formula & space group & system & functional & remark & result \\
\hline
Ge$_2$In$_3$IrSc$_3$ & P$\bar{6}$2m & - & ML-r2SCAN meta-GGA & - & plasma frequency 2.65 eV \\
1L InSe supported on TaSe$_2$ & - & - & ML-r2SCAN+rVV10 with HSE06 band edges & this method failed a lab check & electron barrier 1.41 eV \\
Hf & P63/mmc & dilute Ga solute & ML-r2SCAN meta-GGA & - & heat of solution from its element -0.61 eV \\
In0.375Ga0.625As/In0.3125Ga0.6875As0.4375P0.5625 on GaAs(001) & - & - & ML-HSE06 + spin-orbit coupling & this method failed a lab check & electron barrier from the first layer into the second 0.36 eV \\